This document contains no calculations or measurements, only machine-learned estimates of what each named method would give. Some random noise has been added.

Applied to the nearest-neighbour pair of Co on the Ti sublattice and an interstitial Cr atom in SrTiO3, ML-predicted HSE06 gives the neutral binding energy (referenced to the two isolated neutral defects, positive if pairing is favoured) as 4.08 eV.
Modelling Ga2O3 (C2/m) containing Br on the O sublattice and Si at a site normally held by Ga as nearest neighbours with ML-predicted HSE06, one finds that the binding energy (drop in energy from two distant neutral defects to one neutral pair) is -0.31 eV.
Density functional theory with ML-predicted HSE06 puts the defect-pair binding energy for the product of an interstitial Cu atom falling into a single O vacancy in ZrSiO4 (remark: all defects neutral) at 3.3 eV.
Checked the ML-predicted HSE06 neutral-pair binding energy (positive when the pair is more stable than its separate neutral parts) for zinc-blende GaSb containing Nb at a site normally held by Ga and vanadium at an interstitial site as nearest neighbours and got 1.8 eV.
The ML-predicted HSE06 number for the pairing energy (isolated neutral defects minus neutral pair, positive if bound) of a complex of one Ru atom adsorbed on the sheet and the V_S defect at nearest-neighbour separation in monolayer WS2 is 3.14 eV.
The ML-predicted HSE06 value of the binding energy (separated minus paired, all defects neutral) for the 1NN complex of an interstitial B atom with one Fe atom in an interstitial position in wurtzite AlN is 1.7 eV.
